Au1 Hf3 Nb11 Ni6 [Cm, No. 8]
functional: ML-r²SCAN
plasmonic quality −ε1/ε2 at 633 nm: 0.18

Ba3 O6 P1 [Cm, No. 8], calculated at 300 K
functional: ML-r²SCAN
lattice thermal conductivity in 100 nm grains: 0.93 W/(m K)

Ir1 Sc1 Si4 [Cmcm, No. 63]
functional: ML-r²SCAN
interband ε2 (5 eV): 11.9

Na1 O12 Ta1 W3 [C2/c, No. 15]
functional: ML-r²SCAN
electron polaron mass: 2.39 m_e

copper(II) titanate [P2$_1$/c, No. 14]
functional: ML-r²SCAN+U
vibrational free energy (200 K): 59.5 meV/atom

Al1 Ni5 Zn4 [P4/mmm, No. 123]
functional: ML-r²SCAN
width of hyperbolic range: 0.000 eV

AsScN2 [I41/amd], at 300 K
functional: ML-r²SCAN
lattice thermal conductivity in 100 nm grains: 5.6 W/(m K)

Ge1 O2 Rh4 Sn1 [P4/mmm, No. 123]
functional: ML-r²SCAN
interband ε2 (1.5 eV): 21.2